Rough figures, taken from calculations and perturbed at random

HfO2 [P21/c], Br migration by the interstitial mechanism, monoclinic, charge +1
functional: approximate r²SCAN
migration barrier within the (1 0 0) plane: 2.03 eV